Surrogate-model predictions

{"formula": "Fe(110) on a Si-terminated A15-structured V₃Si(111) substrate", "xc": "ML-estimated r²SCAN+rVV10", "remark": "this method has passed no lab check, and failed one on pairs that react", "work of separation [J/m²]": 4.25}
{"formula": "cubic NiAl(110)/rhombohedral MoB₂(101̄1) interface", "xc": "ML-estimated r²SCAN+rVV10", "work of separation [J/m²]": 4.04}